Estimates from a network trained on simulations for materials that may not exist (not first-principles results)

When Na3PaSe4 (space group P212121) is calculated with ML-r²SCAN+rVV10, the effective mass of electrons is 18.0 m₀. We ran ML-r²SCAN+U on Ca2NiO14P2Ti (space group P212121) and found that its effective mass of electrons is 6.0 m₀. We ran ML-r²SCAN on HO8Rb3Se2 (space group C2/c) and found that its effective mass of electrons is 0.59 m₀. When Cd2SSe3 (space group R3) is calculated with ML-r²SCAN, the effective mass of electrons is 0.34 m₀. We ran ML-r²SCAN, without spin-orbit coupling, over all directions on Ca3O12Sc2Si3 garnet and found that its effective mass of electrons is 1.05 m₀. When Cr3CsF9Sr2 (space group P-1) is calculated with ML-r²SCAN+U, the effective mass of electrons is 3.8 m₀. We ran ML-r²SCAN+U on AgCs2F6Ga (space group F-43m) and found that its effective mass of electrons is 0.47 m₀. When CaCdSi2P4 (space group C2) is calculated with ML-r²SCAN+rVV10, the effective mass of electrons is 0.40 m₀. When C11H6ClO3P (space group P-1) is calculated with ML-r²SCAN+rVV10, the effective mass of electrons is 6.7 m₀. When As2La2S3Se3 (space group P31m) is calculated with ML-r²SCAN, the effective mass of electrons is 0.61 m₀. We ran ML-r²SCAN on BCd2S2Se3Y (space group P21/c) and found that its effective mass of electrons is 0.77 m₀. When K3O6PrSc2 (space group C2/m) is calculated with ML-r²SCAN+rVV10, the effective mass of electrons is 0.95 m₀. We ran ML-r²SCAN+rVV10 on C10H14O (space group Cmc21) and found that its effective mass of electrons is 4.4 m₀. We ran ML-r²SCAN on Sr4Nb6V3O25 (space group P1) and found that its effective mass of electrons is 2.9 m₀. When SrYAlSe4 (space group C2) is calculated with ML-r²SCAN, the effective mass of electrons is 0.60 m₀. When Al29BLa6P36 (space group P21) is calculated with ML-r²SCAN, the effective mass of electrons is 0.79 m₀. When AsKSr (space group P4/nmm) is calculated with ML-r²SCAN+rVV10, the effective mass of electrons is 0.250 m₀. We ran ML-r²SCAN on Ag3Ga2O12Si3Y (space group C2) and found that its effective mass of electrons is 0.45 m₀. We ran ML-r²SCAN on F4GeHg (space group C2/c) and found that its effective mass of electrons is 0.59 m₀. We ran ML-r²SCAN on GeAs2Se4 (space group Fdd2) and found that its effective mass of electrons is 0.49 m₀. We ran ML-r²SCAN+rVV10 on C5H8N4O6 (space group P-1) and found that its effective mass of electrons is 6.5 m₀. When As6MnNi2O24Ti3 (space group R-3) is calculated with ML-r²SCAN+U, the effective mass of electrons is 17.5 m₀. We ran ML-r²SCAN+rVV10 on As5Ba8H (space group I-4) and found that its effective mass of electrons is 1.29 m₀. We ran ML-r²SCAN on Cs2O6SrTi2 (space group Amm2) and found that its effective mass of electrons is 1.16 m₀.